Approximate values from a learned model for materials that may not exist

Within ML-r2SCAN with HSE06 band edges, a Cl atom occupying an O lattice site in AlSiO3 [P-31m, #162] (growth conditions giving the lowest defect formation energy) (remark: further charges may be stable) is found to have a formation energy with Fermi level in mid gap of 2.5 eV.
melt-quenched amorphous As19Ge19Se15Te47 was studied in ML-r2SCAN+rVV10 (remark: a learned potential made the glass), where its Young's modulus equals 19 GPa.